Approximate values: calculated results with some random noise added.

The value we adopt for the approximate HSE06 E_bind (isolated defects minus complex) for Fermi level in the middle of the gap of Ge on Al's site next to Hf on Al's site in wurtzite AlN (P63mc) is -0.44 eV.
Result for the complex formed by a substitutional sulfur impurity and a native carbon interstitial (S_C–C_i) in diamond (carbon) (remark: the host may rearrange around S_C–C_i(-1)), approximate r2SCAN level, E_bind (isolated defects minus complex) for S_C^0 + C_i^- ⇌ (S_C–C_i)^-: 5.45 eV.
Estimated E_bind (isolated defects minus complex) for Fermi level in the middle of the gap for the complex formed by a calcium dopant on an aluminum site and a magnesium dopant on an aluminum site (Ca_Al–Mg_Al) in sapphire (aluminum(III) oxide) (approximate HSE06): -0.49 eV.
Here the E_bind (isolated defects minus complex) for Ga_Zn^+ + H_i^+ ⇌ (Ga_Zn–H_i)^2+ for the complex formed by a gallium dopant on a zinc site and hydrogen in an interstitial position (Ga_Zn–H_i) in zincite (zinc monoxide) is given by approximate r2SCAN as -0.70 eV.
The approximate PBE0 result for the E_bind (isolated defects minus complex) for La_Hf^- + N_O^3+ ⇌ (La_Hf–N_O)^2+ of the complex formed by a lanthanum dopant on a hafnium site and a nitrogen dopant on an oxygen site (La_Hf–N_O) in monoclinic hafnium(IV) oxide (P21/c) (remark: La_Hf–N_O(+2) has rearranged away from the named sites; the host may rearrange around La_Hf–N_O(+2); the host may rearrange around N_O(+3)) is 1.2 eV.
Note that the approximate r2SCAN E_bind (isolated defects minus complex) for Ti_Hf^0 + V_O^2+ ⇌ (Ti_Hf–V_O)^2+ for the complex formed by a titanium dopant on a hafnium site and an oxygen-site vacancy (Ti_Hf–V_O) in zircon-type hafnium(IV) silicate is about 0.4 eV.
Approximate HSE06 E_bind (isolated defects minus complex) for Fermi level at the conduction band minimum for a vacancy of Ge next to interstitial O in diamond-cubic Ge (Fd-3m): 0.9 eV.
Result for interstitial H next to interstitial H in HfSiO4 (I41/amd), approximate HSE06 level, E_bind (isolated defects minus complex) for Fermi level in the middle of the gap: -0.27 eV.
Approximate HSE06 puts the E_bind (isolated defects minus complex) for F_i^- + H_i^+ ⇌ (F_i–H_i)^0 for interstitial F next to interstitial H in wurtzite GaN (P63mc) (remark: F_i–H_i can rearrange into a lower defect; F_i can rearrange into a lower defect) at 0.91 eV.
Result for the complex formed by an aluminum dopant on a gallium site and an oxygen-site vacancy (Al_Ga–V_O) in β-gallium sesquioxide (C2/m) (remark: Al_Ga–v_O(+2) has rearranged away from the named sites), approximate HSE06 level, E_bind (isolated defects minus complex) for Al_Ga^0 + V_O^2+ ⇌ (Al_Ga–V_O)^2+: 0.1 eV.
With the approximate PBE0 functional, the E_bind (isolated defects minus complex) for Hf_Si^0 + V_Si^0 ⇌ (Hf_Si–V_Si)^0 for the complex formed by a hafnium dopant on a silicon site and a silicon-site vacancy (Hf_Si–V_Si) in beta-trisilicon tetranitride (remark: Hf_Si–v_Si(0) can rearrange into a lower defect; the host may rearrange around Hf_Si–v_Si(0); Hf_Si–v_Si can rearrange into a lower defect; v_Si can rearrange into a lower defect) works out to 1.35 eV.
The table lists the approximate HSE06 E_bind (isolated defects minus complex) for Al_Ga^0 + F_i^2+ ⇌ (Al_Ga–F_i)^2+ for Al on Ga's site next to interstitial F in InGaZnO4 (P2/m, an ordered alloy) (remark: Al_Ga–F_i can rearrange into a lower defect; F_i can rearrange into a lower defect) as 0.2 eV.
Approximate r2SCAN | the complex formed by a boron dopant on a silicon site and a vanadium dopant on a silicon site in 4H-carborundum (P63mc) | E_bind (isolated defects minus complex) for B_Si^- + vanadium_Si^0 ⇌ (B_Si–vanadium_Si)^- | -0.30 eV
